## orthorhombic Li₃ScTl₄O₈ (space group Pna2₁, No. 33)
ML-r2SCAN shifted to the HSE06 gap results
birefringence Δn at 589 nm: 0.180

## Ba2SrGe3O9 (space group Pca21)
ML-r2SCAN shifted to the HSE06 gap results
birefringence Δn at 589 nm: 0.0150

## triclinic C₁₂H₁₃F₃N₂O₅ (space group P1, No. 1)
ML-r2SCAN+rVV10 shifted to the HSE06 gap results
birefringence Δn at 589 nm: 0.32

## tetragonal Sr₃Ga₂O₆ (space group I4/mmm, No. 139)
ML-r2SCAN shifted to the HSE06 gap + spin-orbit coupling results
birefringence Δn at 589 nm: 0.065